Machine-learning estimates, not calculations

We ran ML-estimated HSE06 on an extra, interstitial chromium atom paired with an extra, interstitial lithium atom in wurtzite GaN and found that its binding energy, neutral complex from neutral partners is 0.43 eV.
We ran surrogate HSE06 on the Cr_i-Mn_i complex in 3C-SiC and found that its binding energy (positive if they attract) (Fermi level at mid-gap) is 0.72 eV.
When Zr on Hf's site next to interstitial Ni in monoclinic HfO2 is calculated with ML-estimated HSE06, the binding energy of the complex formed via Zr_Hf(0) + Ni_i(-2) → Zr_Hf–Ni_i(-2) is 0.34 eV.